A fitted model's guesses for possibly hypothetical materials:

2L-ThTe2Se
functional: ML-r2SCAN+rVV10
remark: this method failed a lab check
ideal work of separation: 0.32 J/m2

Fm-3m PtIn2(111)/I-42m Cu2HgGeS4(001) junction
functional: ML-r2SCAN+rVV10
remark: this method failed a lab check
work of separation W_sep: 0.9 J/m2

BaF2 (space group P42/mnm), S on F's site
functional: ML-HSE06 hybrid DFT
remark: further charges may be stable
acceptor ionization energy (1-/0): 4.6 eV

MnAs(PO4)2 (space group C2/m, #12)
functional: ML-r2SCAN+U
estimated electronic band gap: 1.0 eV

BaRu2O5 (space group P63mc)
functional: ML-r2SCAN meta-GGA
E_f: -1.7 eV per atom

Ca3GeSe2S2 (space group Pmn2_1, #31), Ca-site vacancy (VCa)
functional: ML-HSE06 hybrid DFT
remark: further charges may be stable
trap level Et − Ev (0/1+): 0.0 eV

Ir2PtB2 (space group I4/mmm, #139), (101) slab
functional: ML-r2SCAN meta-GGA
surface formation energy: 2.2 J/m2

MnRhTiS4 (space group Cm, #8)
functional: ML-r2SCAN+rVV10
E_f: -1.1 eV per atom

ScZnGa7IrRu (space group Pmmm, #47)
functional: ML-r2SCAN meta-GGA
bulk elastic modulus: 115 GPa

YHg2PdRhAu (space group Pmmm, #47)
functional: ML-r2SCAN meta-GGA
bulk elastic modulus: 119 GPa

ordered SrAl1.8In0.2O4 (space group P4_2/nbc, #133)
functional: ML-HSE06 hybrid DFT
ε∞: 2.8

amorphous Sr9Sb22Te69
functional: ML-r2SCAN+rVV10
remark: a learned potential made the glass
Young's modulus (Y): 22 GPa

K8SnSb4 (space group Fd-3m)
functional: ML-r2SCAN, quasi-harmonic to first order
αV/3 at 300 K (r2SCAN): 25 10⁻⁶/K

single-layer WSe2–amorphous Sc0.7Y0.3O1.5 interface
functional: ML-r2SCAN with hybrid band edges
remark: a learned potential made the glass; this method failed a lab check
CBO (Sc0.7Y0.3O1.5 relative to WSe2): 2.4 eV

PdSiS3 (space group Pbam, #55)
functional: ML-HSEsol
remark: without LO-TO splitting
highest-frequency Γ mode without LO–TO splitting: 592 cm-1

BaHf(AsO4)2 (space group C2/m, #12), (001) slab, from the bulk band edges
functional: ML-r2SCAN meta-GGA
E_vac − E_VBM: 5.1 eV

La6GaSi2 (space group P-62m, #189)
functional: ML-r2SCAN meta-GGA
modulus of rigidity: 21 GPa

Nb2Co3TcBi2O18 (space group P2_12_12_1, #19)
functional: ML-r2SCAN+rVV10
bulk elastic modulus: 73 GPa

Pbcn Rh2S3(001)/R-3m SrCN2(01-12) interface
functional: ML-r2SCAN+rVV10 with HSE06 band edges
VBO (Rh2S3 relative to SrCN2): 0.8 eV

AuAsO4 (space group C2/c, #15), Mo at the As position (MoAs)
functional: ML-HSE06 hybrid DFT
remark: further charges may be stable
trap level Et − Ev (0/1+): 2.2 eV

Ba2NiPdIn6 (space group Immm)
functional: ML-r2SCAN meta-GGA
E_f: -0.5 eV per atom

amorphous (ZrO2)0.656(SiO2)0.233(Ta2O5)0.083(Y2O3)0.028
functional: ML-r2SCAN+rVV10
remark: a learned potential made the glass
Young's modulus (Y): 112 GPa

amorphous Zn15As23Se62
functional: ML-r2SCAN+rVV10
remark: a learned potential made the glass
formation energy: -0.2 eV per atom

fcc Mg, dilute Ba solute
functional: ML-r2SCAN meta-GGA
E_sol relative to the pure solute element: 1.5 eV

W5Ge3 (space group I4/mcm, #140), Ge and W on each other's sites, charge: 0
functional: ML-r2SCAN meta-GGA
formation energy of a pair of neighbouring anti-site defects: 1.4 eV

amorphous (Al2O3)0.6(HfO2)0.4
functional: ML-r2SCAN+rVV10
remark: a learned potential made the glass
Young's modulus (Y): 157 GPa

PdSn4/GaP(001) stack
functional: ML-r2SCAN meta-GGA
interfacial energy γ: 0.7 J/m2

amorphous Zn66Ta15Sn11S8 oxide
functional: ML-r2SCAN+rVV10
remark: a learned potential made the glass
formation energy: -2.0 eV per atom

Hf3W2Si3C (space group P4/mmm, #123), (001) slab
functional: ML-r2SCAN+rVV10
work function φ: 4.1 eV

Mn5PdS8 (space group C2/m, #12)
functional: ML-r2SCAN meta-GGA
plasma energy: 1.9 eV

AgAu2NbAl4 (space group P-42m, #111)
functional: ML-r2SCAN+rVV10
modulus of rigidity: 56 GPa

Ba2NiMoO6 (space group I4/m, #87), La at the Ba position (LaBa), at the chemical potential limit most favorable to the defect
functional: ML-r2SCAN with HSE06 band edges
remark: further charges may be stable
ΔHf (EF = E_VBM + Eg/2): -1.0 eV